Rough figures, taken from calculations and perturbed at random

Compound	Symmetry	Case	Method	Remark	Result
HfZrO4	Pc	first-neighbour pair formed by one H atom in an interstitial position and an empty Hf lattice site, an ordered alloy	approximate HSE06	v_Hf–H_i(-5) may not be converged; v_Hf can rearrange into a lower defect	complex binding energy, v_Hf(-4) + H_i(-1) → v_Hf–H_i(-5) 0.21 eV
2H-AlN	-	Y in place of one Al atom paired with the Al vacancy	approximate HSE06	Y_Al–v_Al(+1) can rearrange into a lower defect; Y_Al–v_Al can rearrange into a lower defect; the host may rearrange around Y_Al–v_Al(+1)	thermodynamic charge transition level (+1/0) from the valence band 0.69 eV
InGaZnO4	P2/m	F_i defect immediately neighbouring H at an interstitial site, an ordered alloy	approximate HSE06	F_i can rearrange into a lower defect	binding energy (positive if they attract) (F_i(0) + H_i(+1) → F_i–H_i(+1)) 0.71 eV
baddeleyite-type HfO2	-	S on O's site next to interstitial N	approximate HSE06	S_O–N_i(+5) can rearrange into a lower defect; S_O–N_i(+5) may not be converged; S_O–N_i(+3) can rearrange into a lower defect; S_O–N_i can rearrange into a lower defect; a level of S_O–N_i may be missing	+5/+3 ionization level above the VBM 1.6 eV